* amorphous Ti₀.₄₂Si₀.₄₂Y₀.₁₆O₁.₂₈N₀.₄₂₇: an ML model of a learned potential density 3.76 g/cm³